ML estimates for possibly hypothetical materials (not first-principles results)

When Hf15CaO31 (P1) is calculated with ML-DFT-r2SCAN, the hole mass is 4.4 mₑ.
We ran ML-r2SCAN+rVV10 on glassy Si0.72B0.28O1.471N0.26 (remark: a learned potential made the glass) and found that its formation energy per atom is -2.52 eV per atom.
We ran ML-DFT-r2SCAN on Be4GeSiSe4 (R3m) (temperature: 300) and found that its average lattice thermal conductivity κ_L at 300 K without isotope scattering (Boltzmann transport equation, r2SCAN) is 83 W/(m·K).
We ran ML-HSE06 + spin-orbit coupling on the junction between InAlAs (93.75% In) and In0.125Al0.875As0.8125Sb0.1875 on In0.875Al0.125As(001) (remark: this method failed a lab check) and found that its conduction band discontinuity ΔE_c (positive if higher in In0.125Al0.875As0.8125Sb0.1875) is 0.90 eV.
When glassy (Bi2O3)0.333(PbO)0.48(SiO2)0.187 is calculated with ML-r2SCAN with HSE06's shift (remark: a learned potential made the glass; this method failed a lab check), the estimated Tauc bandgap E_g is 3.16 eV.
When Hf(0001) on Sr-ended SrSnO3(010) (orthorhombic perovskite structure) is calculated with ML-r2SCAN+rVV10 with HSE06 band edges, the n-type SBH is -0.21 eV.
When the (0001) surface of PtPb (P6/mmm) is calculated with ML-RPBE, the ΔE_H (RPBE) is -0.39 eV.
We ran ML-DFT-r2SCAN on GaMnY2N (P4/mmm) and found that its plasma frequency is 3.00 eV.
When glassy In33Se67 is calculated with ML-r2SCAN+rVV10 (remark: a learned potential made the glass), the Young modulus is 29.6 GPa.
When the (02-21) surface plane of Co2Sr3O6 (R-3c) (from the bulk band edges) is calculated with ML-r2SCAN+U, the ionization potential (IP) is 4.62 eV.
We ran ML-DFT-r2SCAN on SrZr4Ta6O24 (Pmm2) (temperature: 300 K) and found that its lattice contribution to thermal conductivity in the isotopically pure limit is 2.82 W/(m·K).
When zirconium-site niobium (Nb_Zr) in ZrThLa2SO6 (P2_1) (growth conditions most conducive to defect formation) is calculated with ML-r2SCAN with HSE06 band edges (remark: further charges may be stable), the E_form (E_F at midgap) is 0.44 eV.